| Compound | Symmetry | System | Theory | Ionization potential (IP) [eV] |
|---|---|---|---|---|
| AlPSe3 | P-31m | (0001)-oriented surface | ML-r²SCAN+rVV10 | 5.96 |
| SrMg2Cl6 | P-31m | (10-11)-oriented surface | ML-r²SCAN | 7.85 |
| La2Zn3Pb2SO9 | Fd-3m | (100)-oriented surface | ML-r²SCAN | 4.72 |
| C2H6BaN4O5 | P21/c | (011)-oriented surface | ML-r²SCAN+rVV10 | 6.17 |